Estimated by a model fitted to DFT

Q: What does ML-r2SCAN+rVV10 give for Hf(0001) on ZrO2-ended BaZrO3(001) (cubic perovskite structure) (remark: this method failed a lab check: a work of adhesion's change between two substrates)?
A: The work of separation (WoS) is 1.8 J/m².

Q: What does ML-r2SCAN+rVV10 give for the PaN (111) [Fm3̄m]/ZnSiO₃ (100) [C2/c] interface (remark: this method failed a lab check: work of separation)?
A: The work of interfacial separation is 2.4 J/m².

Task: estimate the ML-r2SCAN+rVV10 result for the PdTe₂ (0001) [P3̄m1]/Co₂AlSi₂ (0001) [P3̄m1] interface.
Answer: work of interfacial separation 1.3 J/m²

Task: estimate the ML-r2SCAN+rVV10 result for Rh(111) on WC-ended W2C(110) (ζ-Fe2N structure) (remark: this method has passed no lab check, and failed one on pairs that react).
Answer: work of separation (WoS) 4.8 J/m²

Q: What does ML-r2SCAN+rVV10 give for the Cu (100) [Fm3̄m]/Ti₄O₅ (101) [I4/m] interface?
A: The work of interfacial separation is 2.8 J/m².

Q: What does ML-r2SCAN+rVV10 give for the Yb (100) [Fm3̄m]/ZrMo₂ (111) [Fd3̄m] interface?
A: The work of interfacial separation is 2.5 J/m².

Task: estimate the ML-r2SCAN+rVV10 result for the TiAlN₂ (001) [P4/mmm] [rock salt (100)]/TmMg (110) [Pm3̄m] interface.
Answer: work of interfacial separation 2.2 J/m²

Q: What does ML-r2SCAN+rVV10 give for the LiTl (100) [Pm3̄m]/CuAl₂ (110) [I4/mcm] interface?
A: The work of interfacial separation is 1.5 J/m².

Task: estimate the ML-r2SCAN+rVV10 result for Fm-3m HoAs(100) on P63/mmc YSF(10-10) (remark: this method failed a lab check: work of separation).
Answer: work of interfacial separation 0.7 J/m²

Task: estimate the ML-r2SCAN+rVV10 result for the NbB₂ (0001) [P6/mmm]/Hf (0001) [P6₃/mmc] interface.
Answer: work of interfacial separation 7.9 J/m²

Task: estimate the ML-r2SCAN+rVV10 result for the Mo₂N (001) [I4₁/amd]/BaPd (010) [Cmcm] interface.
Answer: work of interfacial separation 1.2 J/m²

Q: What does ML-r2SCAN+rVV10 give for the Ti₆O (101̄0) [P3̄1c]/Zr (101̄0) [P6₃/mmc] interface?
A: The work of interfacial separation is 4.1 J/m².

Q: What does ML-r2SCAN+rVV10 give for the HoRh (111) [Pm3̄m]/RbAu (110) [Pm3̄m] interface (remark: this method failed a lab check: work of separation)?
A: The work of interfacial separation is 1.4 J/m².

Task: estimate the ML-r2SCAN+rVV10 result for the PrMg (111) [Pm3̄m]/YPt₃ (111) [Pm3̄m] interface.
Answer: work of interfacial separation 3.4 J/m²

Q: What does ML-r2SCAN+rVV10 give for the TiSb₂ (112) [I4/mcm]/Co₂MnSi (110) [Fm3̄m] interface?
A: The work of interfacial separation is 2.5 J/m².

Task: estimate the ML-r2SCAN+rVV10 result for the ZnS (100) [F4̄3m]/BaSe₃ (001) [P4̄2₁m] interface.
Answer: work of interfacial separation 1.2 J/m²

Q: What does ML-r2SCAN+rVV10 give for the PrPt₂ (100) [Fd3̄m]/NdPt₂ (100) [Fd3̄m] interface?
A: The work of interfacial separation is 4 J/m².

Task: estimate the ML-r2SCAN+rVV10 result for the TaN (101̄0) [P6̄2m]/Ta₃N₅ (001) [Cmcm] interface (remark: this method failed a lab check: work of separation).
Answer: work of interfacial separation 3.7 J/m²

Task: estimate the ML-r2SCAN+rVV10 result for the Li₃Sb (100) [Fm3̄m]/ZnSb₂O₆ (100) [P4₂/mnm] interface.
Answer: work of interfacial separation 2 J/m²

Q: What does ML-r2SCAN+rVV10 give for the BaAg₂ (011) [Imma]/TiW (110) [Fd3̄m] [bcc (110)] interface?
A: The work of interfacial separation is 1.9 J/m².

Q: What does ML-r2SCAN+rVV10 give for the Ru₂B₃ (101̄2) [P6₃/mmc]/MgF₂ (100) [P4₂/mnm] interface (remark: this method failed a lab check: work of separation)?
A: The work of interfacial separation is 0.7 J/m².

Task: estimate the ML-r2SCAN+rVV10 result for the KTbS₂ (101̄4) [R3̄m]/ZnGeAs₂ (110) [I4̄2d] interface.
Answer: work of interfacial separation 0.5 J/m²

Task: estimate the ML-r2SCAN+rVV10 result for the Cu (111) [Fm3̄m]/ThNiSn (110) [F4̄3m] interface (remark: this method failed a lab check: work of separation).
Answer: work of interfacial separation 2.5 J/m²

Q: What does ML-r2SCAN+rVV10 give for the interface between La (001) and ZrC (110) (rock salt structure) (remark: this method has passed no lab check, and failed one on pairs that react)?
A: The work of separation (WoS) is 3.4 J/m².